Properties predicted by machine learning for possibly hypothetical materials (not first-principles results):

tetragonal AlTaO₄ (No. 119) by ML-r²SCAN → incompressibility 215 GPa
orthorhombic CrSiSO₈ (No. 20) by ML-r²SCAN → incompressibility 15.6 GPa